{"formula": "tetragonal Ca2Ga4LaPtSc4Sr", "sg": "#99", "xc": "ML-r²SCAN", "ω_p [eV]": 2.3}